# Predictions of a model fitted to DFT for possibly hypothetical materials (not calculations)

Q: What does ML-r2SCAN+rVV10 give for the (10-14) surface of CaAc4O2N3 (R-3m)?
A: The electron work function is 2.2 eV.

Task: estimate the ML-r²SCAN result for L12 Ni3Si(111).
Answer: electron work function 5.0 eV

Q: What does ML-r2SCAN+rVV10 give for Tl8Al(411) (I4/mmm, tetragonal)?
A: The electron work function is 3.8 eV.

Task: estimate the ML-r²SCAN result for Nb24Si8RhN7(0001) (R-3m, rhombohedral).
Answer: electron work function 4.0 eV